Surrogate-model predictions

formula, functional, remark, interfacial work of separation [J m-2]
Pb(111) on VC(001) (rock salt type), surrogate r2SCAN+rVV10, "this method has passed no lab check, and failed one on pairs that react", 0.94
orthorhombic Sr2Nb2O7(010) covered by orthorhombic Sc2Te3(001), surrogate r2SCAN+rVV10, -, 0.76
Fm-3m Ir(110) on Pm-3n Nb3Ge(110), surrogate r2SCAN+rVV10, -, 6.26
monoclinic Pb2O3(10-2) covered by tetragonal MoO2(100), surrogate r2SCAN+rVV10, this method failed a lab check: work of separation, 0.37
orthorhombic MgSiN2(010) covered by cubic LaPt2(111), surrogate r2SCAN+rVV10, this method failed a lab check: work of separation, 2.04
bcc Nb(111) covered by cubic La(111), surrogate r2SCAN+rVV10, -, 2.82
hexagonal SrCuAs(0001) covered by fcc Cu(110), surrogate r2SCAN+rVV10, this method failed a lab check: work of separation, 1.15
rock-salt NdTe(100) covered by B2 TiRe(111), surrogate r2SCAN+rVV10, -, 2.53
cubic VH2(110) covered by L12 ScRh3(100), surrogate r2SCAN+rVV10, -, 3.92
tetragonal PrOCl(001) covered by tetragonal Cu2ZnSnSe4(001), surrogate r2SCAN+rVV10, -, 0.46
Ce(001) on NiSi(111) (MnP type), surrogate r2SCAN+rVV10, "this method has passed no lab check, and failed one on pairs that react", 3.24
P63/mmc CuS(0001) on Fm-3m Ir(111), surrogate r2SCAN+rVV10, -, 2.41